To the reader: each result here is what a machine-learned model estimates the named functional would give, not a calculation or measurement. Some random noise has been added.

The ML-predicted HSE06 defect-pair binding energy for P on the Mo sublattice immediately neighbouring the Mg_Mo substitutional defect in monolayer MoS2 (remark: all defects neutral) is 1.3 eV.
Turning to the Rh(001)/spinel-type MgGa2O4(001) interface with 5.8e14 atoms/cm² of B (remark: not checked against measurements), the ML-predicted r2SCAN relaxed separation energy per unit area amounts to 1.08 J/m2.
If you need the relaxed separation energy per unit area for a film of Ni(111) on LaInO3(100) (orthorhombic perovskite structure) with B at 3/4 monolayer coverage at the interface (remark: not checked against measurements), ML-predicted r2SCAN gives 1.6 J/m2.
Question: For C occupying one Si site located at the Si(001)/amorphous HfSiO4 boundary (remark: an idealized interface; a learned potential made the glass), what is the segregation energy in ML-predicted r2SCAN? Answer: -0.31 eV.
The binding energy (separated minus paired, all defects neutral) obtained with ML-predicted HSE06 for one H atom in an interstitial position immediately neighbouring interstitial Ru in α-Al2O3 is about 0.4 eV.
When Mo(110)/NaCl(110) (rock salt structure) with P at 4.6 atoms per nm² between film and substrate (remark: this method failed a lab check: a work of adhesion's change between two substrates) is treated with ML-predicted r2SCAN+rVV10, the relaxed separation work is 0.4 J/m².
The ML-predicted r2SCAN prediction for the relaxed work of separation (impurity left on the energetically preferred surface) of the Al(111)/B-ended AlB2(0001) (aluminium diboride structure) junction incorporating 8.6e14 atoms/cm² of C (remark: not checked against measurements) is 0.9 J/m².
For Ir(111) deposited over 2.5 atoms of F per square nanometre on ZrO2(001) (baddeleyite structure) (remark: not checked against measurements), the relaxed work of separation (impurity left on the energetically preferred surface) expected from ML-predicted r2SCAN is 1.0 J/m2.
The ML-predicted HSE06 result for the defect binding energy (pair and separate parts all uncharged, positive means bound) of the nearest-neighbour configuration of substitutional Sc on the C site and Na on a host lattice site in C is 5.1 eV.
With exchange and correlation described by ML-predicted HSE06, the defect binding energy (pair and separate parts all uncharged, positive means bound) for substitutional Nb on the W site paired with substitutional Te on the Se site at nearest-neighbour distance in monolayer WSe2 is 0.5 eV.
Result for the Pd(001)/TaN-ended TaN(10-11) (tungsten carbide structure) boundary decorated with N at 0.83 monolayer coverage (remark: this method has passed no lab check, and failed one on pairs that react), ML-predicted r2SCAN+rVV10 level, relaxed work of separation: 1.85 J/m2.
Note that the ML-predicted r2SCAN interface segregation energy (lowest-energy interface site minus semiconductor bulk site) for a single Mo interstitial at an interface site in the IrSi (MnP type)/Si(110) stack (remark: an idealized interface) is -1.7 eV.
With ML-predicted r2SCAN, the best-site segregation energy for interstitial Fe placed at the HfN-on-Si(111) interface (remark: an idealized interface) is about -1.3 eV.
Method: ML-predicted r2SCAN; property: bulk-to-interface transfer energy (dopant energy at the best interface site minus that in the semiconductor); structure: a single As atom replacing Si in the interfacial region of TaIr3 (relaxed from COD 1538001)/Si(110) (remark: an idealized interface); value: about -0.77 eV.
The ML-predicted HSE06 pair stabilization energy (energy saved by combining two neutral defects into a neutral complex) for substitutional Co paired with a single Na interstitial at nearest-neighbour distance in silicon is 1.52 eV.
The value we adopt for the ML-predicted HSE06 interstitial trapping energy of silicon containing B at an interstitial site attached to the Bi3V cluster (remark: all defects neutral) is about 3.6 eV.
Property: relaxed separation work; system: polar orthorhombic hafnia-type HfO2(210) coated with Pd(111), with F impurities at 4.4e14 cm⁻² at the boundary (remark: this method failed a lab check: a work of adhesion's change between two substrates); ML-predicted r2SCAN+rVV10 value: 1.7 J/m².
